formula & symmetry & functional & result \\
\hline
Ca2MgZr4Ga3 & P-4m2, no. 115 & ML-DFT-r2SCAN & free-carrier plasma frequency 2.23 eV \\
Li5Zn2Ni3In5O15 & C2, no. 5 & ML-DFT-r2SCAN & bulk modulus B 141 GPa \\